* LaCoO$_2$ (lanthanum cobalt oxide) (P2$_1$/m), substitutional Sm on the La site, under the most favorable growth conditions for the defect: ML-r2SCAN+rVV10 with HSE06 band edges (remark: further charges may be stable) ΔH$_f$ (E$_F$ = E$_{VBM}$ + E$_g$/2) 0.10 eV
* N$_4$Si$_3$ (P31c), interstitial H atom, under the most favorable growth conditions for the defect: ML-r2SCAN with HSE06 band edges (remark: further charges may be stable) ΔH$_f$ (E$_F$ = E$_{VBM}$ + E$_g$/2) 2.21 eV
* ferroelectric orthorhombic O$_2$Zr, substitutional Nb on the Zr site: an ML model of the study of a defect (r2SCAN, against HSE06's band edges) (remark: further charges may be stable) E$_{form}$ (mid-gap Fermi level, growth conditions favoring the defect) 0.10 eV
* NiSi$_{64}$ (nickel silicide) (R-3m), substitutional In on the Ni site: an ML model of the study of a defect (r2SCAN, against HSE06's band edges) (remark: further charges may be stable) E$_{form}$ (mid-gap Fermi level, growth conditions favoring the defect) 2.62 eV
* PtGeSe (Pca21), O on Se's site, in the growth that favours it most: ML-r2SCAN with HSE06 band edges (remark: further charges may be stable) ΔH$_f$ (E$_F$ = E$_{VBM}$ + E$_g$/2) 1.46 eV
* Sr$_2$Zn$_2$As$_3$ (strontium zinc arsenide) (C2/m), substitutional O on the As site, under the most favorable growth conditions for the defect: ML-r2SCAN with HSE06 band edges (remark: further charges may be stable) ΔH$_f$ (E$_F$ = E$_{VBM}$ + E$_g$/2) 2.00 eV
* Mg$_3$HgS$_4$ (magnesium mercury sulfide) (Pmn2$_1$), substitutional Sn on the Mg site, under the most favorable growth conditions for the defect: ML-r2SCAN with HSE06 band edges (remark: further charges may be stable) ΔH$_f$ (E$_F$ = E$_{VBM}$ + E$_g$/2) 0.83 eV
* AlBBaF$_2$O$_3$ (P-62c), substitutional Si on the Al site, under the most favorable growth conditions for the defect: ML-r2SCAN with HSE06 band edges (remark: further charges may be stable) ΔH$_f$ (E$_F$ = E$_{VBM}$ + E$_g$/2) 0.24 eV
* ZnAl2GeN4 (I-42m), interstitial Cu: an ML model of the study of a defect (r2SCAN, against HSE06's band edges) (remark: further charges may be stable) E$_{form}$ (mid-gap Fermi level, growth conditions favoring the defect) 4.38 eV
* Sr$_2$RhTaO$_6$ (strontium rhodium tantalum oxide) (I4/m), substitutional W on the Ta site, under the most favorable growth conditions for the defect: ML-r2SCAN with HSE06 band edges (remark: further charges may be stable) ΔH$_f$ (E$_F$ = E$_{VBM}$ + E$_g$/2) 0.69 eV
* ZnAlPSe (R3m), Hf on Al's site: an ML model of the study of a defect (r2SCAN, against HSE06's band edges) (remark: further charges may be stable) E$_{form}$ (mid-gap Fermi level, growth conditions favoring the defect) 1.96 eV
* TiSn$_3$O$_8$ (titanium tin oxide) (Immm), interstitial Co atom: an ML model of the study of a defect (r2SCAN, against HSE06's band edges) (remark: further charges may be stable) E$_{form}$ (mid-gap Fermi level, growth conditions favoring the defect) 0.13 eV
* P$_2$PtSi$_3$ (P1), substitutional Ge on the P site, under the most favorable growth conditions for the defect: ML-r2SCAN with HSE06 band edges (remark: further charges may be stable) ΔH$_f$ (E$_F$ = E$_{VBM}$ + E$_g$/2) 0.54 eV
* Sc3BiO7 (Cmcm), O vacancy: an ML model of the study of a defect (r2SCAN, against HSE06's band edges) (remark: further charges may be stable) E$_{form}$ (mid-gap Fermi level, growth conditions favoring the defect) 0.84 eV
* Sr$_6$ZrO$_8$ (strontium zirconium oxide) (Fm-3m), substitutional Mn on the Zr site, under the most favorable growth conditions for the defect: ML-r2SCAN with HSE06 band edges (remark: further charges may be stable) ΔH$_f$ (E$_F$ = E$_{VBM}$ + E$_g$/2) 1.00 eV
* CSi (F-43m), substitutional B on the C site: an ML model of the study of a defect (r2SCAN, against HSE06's band edges, with one trapped carrier's self-interaction removed) (remark: further charges may be stable) E$_{form}$ (mid-gap Fermi level, growth conditions favoring the defect) 1.81 eV